Machine-learning estimates (not simulated directly)

Formula & Space group & Case & Theory & Remark & Result \\
\hline
amorphous Zr62La25P13 oxide & - & - & ML-r2SCAN with HSE06's shift & a learned potential made the glass; this method failed a lab check & predicted Tauc optical gap 5.3 eV \\
lanthanum titanium oxide La4Ti3O12 & P6_3cm, hexagonal & neutral oxygen-site vacancy, oxygen-rich environment & ML-r²SCAN & - & ΔE_f 5.4 eV \\
BaPt2Sn2 & P4/nmm & - & ML-r²SCAN & - & bulk modulus B_0 90 GPa \\
Rb2Se2Te & C2/c, monoclinic & - & ML-r2SCAN+rVV10 & - & m_e* 0.5 m0 \\
intermetallic Ni3Pd2Pt3 & C2/m, monoclinic & - & ML-r²SCAN & - & bulk modulus B_0 212 GPa \\
NbS2/single-layer TiS3 & - & - & ML-r2SCAN+rVV10 with HSE06 band edges & this method failed a lab check & φ_Bn 1.0 eV \\
SiGe (Ge fraction 0.5)/SiGe (Ge fraction 0.5625) interface grown on InP(001) & - & - & ML-HSE06 + SOC & this method failed a lab check & hole barrier from Si0.5Ge0.5 into Si0.4375Ge0.5625 0.0 eV \\
sodium aluminum hydride Na3Al2H9 & P6_3/mmc, hexagonal & - & ML-r²SCAN & - & enthalpy of formation -0.2 eV/atom \\
RhSe3 & Pca21 & (112) surface & ML-r2SCAN+rVV10 & - & workfunction 5.3 eV \\
rubidium hexafluoroarsenate (10-11) surface & R-3m, rhombohedral & from the bulk band edges & ML-r2SCAN+rVV10 & - & IP 9.3 eV \\
lanthanum orthotellurate & P321, trigonal & - & ML-r2SCANh & - & static relative permittivity 15 \\
bilayer of Au2PbS4 & - & - & ML-r2SCAN+rVV10 & this method failed a lab check & interlayer separation energy 0.39 J/m2 \\
copper sulfide Cu3S2 & Cm, monoclinic & Cu–S antisite pair, charge: 0 & ML-r²SCAN & - & energy cost of swapping two nearby atoms 2.1 eV \\
amorphous Ge5Te87Se8 & - & - & ML-r2SCAN+rVV10 & a learned potential made the glass & E 19 GPa \\
amorphous P0.7Si0.3O2.35 on GaN & - & - & ML-r2SCAN with hybrid band edges & a learned potential made the glass; this method failed a lab check & electron barrier from GaN into P0.7Si0.3O2.35 4.7 eV \\
Ba2GeRh4Se5S5 & P2_1, monoclinic & - & ML-r2SCAN+rVV10 & - & m_e* 0.9 m0 \\